{"formula": "Lu2Si2O7", "sg": "P21/c", "xc": "ML-r2SCAN, quasi-harmonic to first order", "mean linear thermal expansion coefficient at 300 K from r2SCAN [10⁻⁶/K]": 2.0}